## VCuGaGe (Pmmm)
ML-r²SCAN results
unscreened Drude plasma energy: 4.18 eV

## As8 Ni3 Sc1 (P2/m)
ML-r²SCAN results
unscreened Drude plasma energy: 3.53 eV

## CaPt2In3 (Pn-3m)
ML-r²SCAN results
unscreened Drude plasma energy: 4.36 eV

## Cu8 In3 La1 Y2 Zr4 (P3m1)
ML-r²SCAN results
unscreened Drude plasma energy: 2.18 eV

## O7 Y1 (Fm-3m)
ML-r²SCAN results
unscreened Drude plasma energy: 1.44 eV

## Bi1 Ca1 Mg2 Te1 (P4/mmm)
ML-r²SCAN results
unscreened Drude plasma energy: 4.14 eV

## Ca6 Rh8 Sb7 Te1 (P2/c)
ML-r²SCAN results
unscreened Drude plasma energy: 2.60 eV

## Pd2 Si9 Zn1 (P4/mmm)
ML-r²SCAN results
unscreened Drude plasma energy: 3.73 eV

## Co1 Ir2 Pd1 (I4/mmm)
ML-r²SCAN results
unscreened Drude plasma energy: 5.20 eV

## Ca1 Co2 Ge4 Y1 (Amm2)
ML-r²SCAN results
unscreened Drude plasma energy: 3.95 eV

## Ag1 Ru1 Y2 (Fm-3m)
ML-r²SCAN results
unscreened Drude plasma energy: 5.04 eV

## B1 Ga2 Hf6 (P-62m)
ML-r²SCAN results
unscreened Drude plasma energy: 3.59 eV

## Ce1 Mg2 (P63/mmc)
ML-r²SCAN results
unscreened Drude plasma energy: 2.12 eV

## ordered Ca2Al0.5Ga0.5Zn2 (P-1)
ML-r²SCAN results
unscreened Drude plasma energy: 3.30 eV

## Cu2 Na1 (Fd-3m)
ML-r²SCAN results
unscreened Drude plasma energy: 6.04 eV

## FeZn5 (F-43m)
ML-r²SCAN results
unscreened Drude plasma energy: 3.74 eV

## SiPt2B3 (Cmcm)
ML-r²SCAN results
unscreened Drude plasma energy: 3.96 eV

## Ag2 Ca2 Sr1 (P21/m)
ML-r²SCAN results
unscreened Drude plasma energy: 3.41 eV

## Ag1 Ca2 Ge4 Ir3 (P-4m2)
ML-r²SCAN results
unscreened Drude plasma energy: 4.05 eV

## MgAg3Sn2 (Cmmm)
ML-r²SCAN results
unscreened Drude plasma energy: 6.86 eV

## Ag4Ga2Al3 (Imma)
ML-r²SCAN results
unscreened Drude plasma energy: 6.50 eV

## As1 Hf6 Mn1 Pd6 Zn2 (R-3m)
ML-r²SCAN results
unscreened Drude plasma energy: 2.71 eV

## Hf2 Nb1 Tl1 (P4/mmm)
ML-r²SCAN results
unscreened Drude plasma energy: 4.34 eV

## Ba1 Cu1 Ge2 Ir1 (I-4m2)
ML-r²SCAN results
unscreened Drude plasma energy: 4.41 eV

## Au8 La1 Sc7 (Cm)
ML-r²SCAN results
unscreened Drude plasma energy: 2.87 eV

## B2 Cr1 In3 Mn6 Pr2 Zn8 (Pmc21)
ML-r²SCAN results
unscreened Drude plasma energy: 2.28 eV

## Y2Fe24Si12Mo (I41/amd)
ML-r²SCAN results
unscreened Drude plasma energy: 2.02 eV

## Pd5GaP2 (Immm)
ML-r²SCAN results
unscreened Drude plasma energy: 4.37 eV

## B1 Fe6 Ga2 (Fm-3m)
ML-r²SCAN results
unscreened Drude plasma energy: 4.19 eV

## LaPd6Ge6 (Ibam)
ML-r²SCAN results
unscreened Drude plasma energy: 3.11 eV

## Fe1 Nb1 Ni1 Si1 (Pmmm)
ML-r²SCAN results
unscreened Drude plasma energy: 3.22 eV

## Ag2 Ge1 In1 Y4 (P4/mmm)
ML-r²SCAN results
unscreened Drude plasma energy: 2.93 eV